Properties predicted by machine learning for materials that may not exist.

Task: estimate the ML-r2SCAN+rVV10 result for BaLaAgGe6Se11S in Cmcm.
Answer: estimated least direct gap with spin-orbit coupling 1.18 eV

Task: estimate the ML-HSE06 result for SrTeS₃ in Pna2₁, No. 33.
Answer: estimated least direct gap with spin-orbit coupling 1.85 eV

Q: What does ML-HSE06 give for NaNiIrO₆ in P312, No. 149?
A: The estimated least direct gap with spin-orbit coupling is 1.29 eV.

Q: What does ML-HSE06 give for Mg₄Sn₂H₃Se₆F in Pnma, No. 62?
A: The estimated least direct gap with spin-orbit coupling is 2.56 eV.

Q: What does ML-HSE06 give for Ca₄PbS₅ in C2/m, No. 12?
A: The estimated least direct gap with spin-orbit coupling is 3.26 eV.

Task: estimate the ML-GW (G0W0@r2SCAN) result for AcMg₂CdP₃ in R-3, No. 148.
Answer: estimated least direct gap with spin-orbit coupling 2.39 eV

Task: estimate the ML-r2SCAN+rVV10 result for SICl in Cm, No. 8.
Answer: estimated least direct gap with spin-orbit coupling 1.60 eV

Q: What does ML-r2SCAN+rVV10 give for IOF4 in P212121?
A: The estimated least direct gap with spin-orbit coupling is 2.76 eV.

Task: estimate the ML-HSE06 result for Na₆La₅Y₆Sc₄Tl₉Te₃₀ in P-1, No. 2.
Answer: estimated least direct gap with spin-orbit coupling 1.44 eV

Task: estimate the ML-GW (G0W0@r2SCAN) result for Li₂Ge(OH)₆ in P2₁/c, No. 14.
Answer: estimated least direct gap with spin-orbit coupling 8.26 eV

Task: estimate the ML-r²SCAN result for TlHgAs₃Se₆ in P2₁/c, No. 14.
Answer: estimated least direct gap with spin-orbit coupling 1.41 eV

Q: What does ML-HSE06 give for Cs₃NpSe₄ in Cmmm, No. 65?
A: The estimated least direct gap with spin-orbit coupling is 0.97 eV.